Calculated results with some random noise added

α-germanium, Bi_Ge-C_Ge by approximate HSE06 -> transition level above valence band (+1/0) 0.22 eV
4H-carborundum, Cl substitutional on C complexed with a vanadium substitutional on Si by approximate HSE06 -> transition level above valence band (+1/0) 2.23 eV
HfZrO4 in Pc, Al on Zr's site next to Y on Hf's site, an ordered alloy by approximate HSE06 (remark: the host may rearrange around Al_Zr–Y_Hf(+1)) -> transition level above valence band (+1/0) 0.19 eV
beta-gallium sesquioxide, V_Ga-V_O by approximate HSE06 (remark: v_Ga–v_O can rearrange into a lower defect; at or just beyond a band edge in HSE06) -> transition level above valence band (-1/-3) 4.38 eV
ZrSiO4 in I41/amd, La on Zr's site next to N on O's site by approximate HSE06 -> transition level above valence band (+1/0) 1.27 eV
rutile titanium(IV) oxide in P4₂/mnm, Ga_Ti-Mg_Ti by approximate HSE06 (remark: sensitive to the host's soft mode; the host may rearrange around Ga_Ti–Mg_Ti(+2); Ga_Ti–Mg_Ti(0) may not be converged) -> transition level above valence band (+2/0) 0.3 eV
zinc-blende InP in F-43m, N on P's site next to a vacancy of In by approximate HSE06 (remark: the host may rearrange around N_P–v_In(+5); N_P–v_In(+3) can rearrange into a lower defect; the host may rearrange around N_P–v_In(+3); N_P–v_In can rearrange into a lower defect; at or just beyond a band edge in HSE06) -> transition level above valence band (+5/+3) 0.61 eV
low quartz (silicon(IV) oxide), point defect C_O by approximate HSE06 -> transition level above valence band (0/-1) 5.67 eV